According to ML-r2SCAN+U, Sr₅Ca₂CoTe₄RhO₁₈ (No. 1) has a hole effective mass m_p* of 8.6 m_0.

According to ML-r²SCAN, SrLa₂O₄ (No. 62) has an electronic dielectric constant of 4.12.

At the ML-r2SCAN, quasi-harmonic to first order level, Fr6ZnCd2Hg3F18 (C2) shows an average linear CTE at 300 K (r2SCAN) of 17.3 ×10⁻⁶ K⁻¹.

According to ML-HSE06, Al on Ge's site in Mg6GeO8 (Fm-3m) (remark: further charges may be stable) has a charge-state transition level (-1/0) referenced to the VBM of 0.93 eV.

According to ML-r²SCAN, a neutral vacant C site (VC) in Mn₅Ti₃C₈ (No. 166) (C-rich) has a formation enthalpy of -0.18 eV.

At the ML-r2SCAN+rVV10 with HSE06 band edges level, ZrSe₂ monolayer/Fe (110) (remark: this method failed a lab check) shows an electron injection barrier of 0.31 eV.

At the ML-r²SCAN level, Nb₂Ir₂Zn (No. 127) shows a predicted E_gap of 0.00 eV.

According to ML-HSE06, the (100) surface of AgInS2 (Pna21) (from the bulk band edges) has a VBM depth below vacuum of 6.56 eV.

At the ML-r²SCAN level, Ba₂Na₅Sr₂SbAs₄ (No. 1) (remark: without LO-TO splitting) shows a top zone-centre optical mode of 204 cm⁻¹.

At the ML-r2SCAN with HSE06 band edges level, a S-on-Cu antisite (SCu) in GdCuOS (No. 129) (in the growth that favours it most) (remark: further charges may be stable) shows a formation energy ΔE_f with the Fermi level at the center of the bandgap of 1.94 eV.

According to ML-BEEF-vdW, on RPBE's structures, SrPt₇(1 1 1) (No. 225) has an adsorption energy ΔE_ads of CH₃ calculated with the BEEF-vdW functional of 0.63 eV.

According to ML-r2SCAN and r2SCAN+rVV10, Sr₂TiSeS₃ (No. 133) has a total (electronic + ionic) dielectric constant of 43.0.